The following values are all machine-learning estimates of the named functional's results, rather than calculations or measurements. Some random noise has been added.

The defect-defect binding energy that ML-predicted HSE06 assigns to Fe at an interstitial site adjacent to Cl on a host lattice site in silicon (remark: all defects neutral) is about 2.2 eV.
The ML-predicted HSE06 neutral complex binding energy for the 1NN complex of Cd occupying one B site with one Co atom in place of a host B atom in BAs (F-43m) is about 0.6 eV.
The ML-predicted HSE06 number for the binding energy of a single Al interstitial and Co substituting for Al on neighbouring sites in zinc-blende AlAs (remark: all defects neutral) is about 1.87 eV.
The entry for a single Mn interstitial taken up by an empty Ge lattice site in SiGe (F-43m) records the ML-predicted HSE06 pairing energy (isolated neutral defects minus neutral pair, positive if bound) as 2.98 eV.
Based on ML-predicted HSE06, the overall cluster binding energy (all species neutral, positive when more stable than the fully separated parts) for a vacancy decorated with three Be on adjacent substitutional sites in germanium is estimated at about 2.2 eV.
The interfacial work of separation for the Ir(111)/ZnTiO3(0001) (ilmenite structure) interface after the addition of S at 2/3 monolayer coverage (remark: this method failed a lab check: a work of adhesion's change between two substrates), according to ML-predicted r2SCAN+rVV10, is 0.56 J/m².
We report the ML-predicted r2SCAN relaxed work of separation for MoB2(10-14) (rhombohedral MoB2 structure) covered first with an amount of C equivalent to 1.11 ML and then with Au(001) (remark: not checked against measurements) as about 0.2 J/m².
The value we adopt for the ML-predicted HSE06 defect-pair binding energy (all species neutral, positive for attraction) of the nearest-neighbour configuration of a single W vacancy and one Te atom in place of a host S atom in monolayer WS2 is 1.0 eV.
Question: For Sn(100) deposited over 4.9 atoms of N per square nanometre on Hf-ended HfB2(0001) (aluminium diboride structure) (remark: not checked against measurements), what is the work of separation after relaxation in ML-predicted r2SCAN? Answer: about 1.7 J/m2.
ML-predicted HSE06 puts the binding energy (neutral pair relative to its separate neutral parts, positive if bound) for Sn at a site normally held by Mo immediately neighbouring a single Ta interstitial in MoS2 (P63/mmc) at 1.7 eV.
In this work, the relaxed separation work for La(001) on wurtzite-type GaN(11-20) with 1.3e15 C atoms per square centimetre where the two meet (remark: not checked against measurements) at the ML-predicted r2SCAN level is about 0.9 J/m2.
We consider a monovacancy with three As and one S substituted in its first shell in silicon, for which the ML-predicted HSE06 total neutral-cluster binding energy is 8.12 eV.
The ML-predicted HSE06 functional places the pair binding energy (neutral charge states, negative if unbound) for Si substituting for Te with a vacant Zn site as its nearest neighbour in zinc-blende ZnTe at 0.7 eV.
The ML-predicted HSE06 value of the complex binding energy (sum of the two neutral formation energies minus that of the neutral pair) for the As-on-Si substitution and substitutional Pd on the Si site in adjacent positions in the SiGe, ordered as zinc blende (the real alloy is random) lattice is 1.4 eV.
The entry for the Na_i defect at the interface of Si(001) with an overlayer of TiAl (remark: an idealized interface) records the ML-predicted r2SCAN interface segregation energy as -0.77 eV.
Here the neutral-state binding energy for an interstitial Li atom immediately neighbouring an extra Zn atom between lattice sites in bulk 2H-WSe2 is given by ML-predicted HSE06 as about 0.8 eV.
